Approximate values: calculated results with some random noise added.

Within the approximate r2SCAN meta-GGA approximation, the dopant energy in bulk In0.25Ga0.75As relative to bulk GaAs for Ga- or In-site Fe at the In0.25Ga0.75As-on-GaAs(001) interface (areal density 1.56 × 10¹⁴ cm⁻²) takes the value about -0.1 eV.
For Mg in place of Al, Ga or In at the interface of In0.5Al0.5As on In0.5Ga0.5As(001) (1.44×10¹⁴ per cm²), we find the approximate HSE06 hybrid DFT dopant energy in bulk In0.5Al0.5As relative to bulk In0.5Ga0.5As to be 0.07 eV.
Result for Bi in place of Ge or Si at the interface of Ge on Si(111) (1.95×10¹⁴ per cm²), approximate HSE06 hybrid DFT level, partition energy ΔE_part (in Ge relative to in Si): 0.1 eV.
Within approximate HSE06 hybrid DFT, the partitioning energy (bulk Si0.5Ge0.5 minus bulk Si) for N_Ge or N_Si at the Si0.5Ge0.5/Si(111) interface (areal density 1.95 × 10¹⁴ cm⁻²) (remark: another sort of site lies lower; the alloy is an ordered stand-in) comes to about 0.11 eV.
For the partition energy ΔE_part (in Ge relative to in Si) of O as an interstitial at the interface of Ge on Si(001) (1.69×10¹⁴ per cm²) (remark: a nearly equal site gives another shift), approximate r2SCAN meta-GGA yields about 1.53 eV.
Within the approximate HSE06 hybrid DFT approximation, the dopant energy in bulk Al0.5Ga0.5As relative to bulk GaAs for the Al0.5Ga0.5As/GaAs(001) heterostructure with an interfacial As atom replaced by Sb (areal density 1.56 × 10¹⁴ cm⁻²) takes the value 0.2 eV.
Approximate r2SCAN meta-GGA partitioning energy (bulk Si0.5Ge0.5 minus bulk Ge) for the Si0.5Ge0.5/Ge(001) heterojunction with an interfacial Ge or Si atom replaced by S (areal density 1.55 × 10¹⁴ cm⁻²) (remark: the alloy is an ordered stand-in): about -0.25 eV.
